Rough figures, taken from calculations and perturbed at random.

The approximate r²SCAN value of the 3D migration barrier for Br_{i} migration in wurtzite beryllium oxide (P6_3mc, q=-1) is 2.37 eV.
In the approximate HSE06 description of H_{i} migration in bulk 2H-tungsten disulfide (P6_3/mmc, q=-1) (remark: r2SCAN's barrier changed by -0.10 eV from the smaller supercell to the larger, so it may not be converged in the cell's size), the migration energy for two-dimensional diffusion in the (0 0 1) plane is 0.61 eV.
Turning to Al migration by the interstitial mechanism in InGaAs2 (P-4m2, ordered zinc-blende, charge +3), the approximate HSE06 migration energy for two-dimensional diffusion in the (0 0 1) plane amounts to about 1.0 eV.
With approximate r²SCAN, the migration energy along [0 1 0] for S_{i} migration in θ-aluminum oxide (C2/m, q=0) is about 0.2 eV.
For Br_{i} migration in gallium arsenide (GaAs) (q=-1), approximate r²SCAN gives the 3D migration barrier as 0.9 eV.
With exchange and correlation described by approximate HSE06, the migration energy for two-dimensional diffusion in the (0 0 1) plane for Ga-vacancy-assisted migration of Ga-site Y in gallium nitride (GaN) (q=-3) is about 2.21 eV.
Note that the approximate HSE06 3D migration barrier for O_{i} migration in cadmium telluride (CdTe) (q=-2) (remark: The lowest form's or the saddle's largest moves, in the smaller cell and then in HSE06, add up to over 0.8 Å, so HSE06's value is less sure) is about 2.04 eV.
System: Y-vacancy-assisted migration of Y-site Zr in rhombohedral yttrium oxyfluoride (R-3m, q=-2) (remark: In r2SCAN the search met a form with two or more host atoms on other elements' sites, 3.0 eV under the path's top); functional: approximate r²SCAN; migration energy for two-dimensional diffusion in the (0 0 1) plane: about 3.09 eV.
Entry for Ca-vacancy-assisted migration of Ca-site In in fluorite-type calcium fluoride (Fm-3m, q=-1): approximate HSE06 3D migration barrier = 2.6 eV.
The predicted 3D migration barrier for Si-vacancy-assisted migration of Si-site Te in 3C-silicon carbide (F-43m, q=+1, unpaired electrons: 1), using approximate HSE06, is about 6.0 eV.
The value we adopt for the approximate r²SCAN 3D migration barrier of Na_{i} migration in zinc telluride (ZnTe) (q=+1) is 1.20 eV.
The approximate HSE06 number for the 3D migration barrier of Ge_{i} migration in zinc selenide (ZnSe) (q=0) is about 0.9 eV.
Within approximate r²SCAN, the 3D migration barrier for Pd_{i} migration in gallium arsenide (GaAs) (q=0) comes to 0.1 eV.
The migration energy for two-dimensional diffusion in the (1 0 0) plane for Cl_{i} migration in monoclinic zirconium dioxide (P2_1/c, q=+1) (remark: The r2SCAN search in 96 sites also met a path whose top is at only about 1.2 eV), according to approximate HSE06, is about 1.86 eV.
Entry for B migration by the interstitial mechanism in ZrSiO4 (I41/amd, zircon-type, charge -1): approximate r²SCAN 3D migration barrier = about 0.95 eV.
For Ru_{i} migration in rhombohedral lithium tantalate (R3c, q=+4, unpaired electrons: 2) (remark: In r2SCAN the search met a form with two or more host atoms on other elements' sites, 1.9 eV under the path's top), the approximate HSE06 3D migration barrier is 3.1 eV.
For a system consisting of Zn_{i} migration in cuprite copper(I) oxide (Pn-3m, q=+2) (remark: In r2SCAN a form with the displaced host atom further from the guest, or the host further rearranged, lies up to 0.1 eV below the lowest compact form; The lowest form's or the saddle's largest moves, in the smaller cell and then in HSE06, add up to over 0.8 Å, so HSE06's value is less sure), the approximate r²SCAN 3D migration barrier is about 0.18 eV.
